Machine-learning estimates, not calculations

{"formula": "P-3m1 SnSe2(0001) on R-3m NaYS2(0001)", "xc": "surrogate r2SCAN+rVV10", "work of separation per unit area [J m-2]": 0.4}
{"formula": "cubic NbC(100)/fcc Rh(110) interface", "xc": "surrogate r2SCAN+rVV10", "work of separation per unit area [J m-2]": 3.54}